compound  space group  method  lowest plasmon [eV]
orthorhombic Hf3Ga2  Pnma, No. 62  ML-DFT-r2SCAN  16.8
trigonal Co2NbGe  P-3m1, No. 164  ML-DFT-r2SCAN  19.4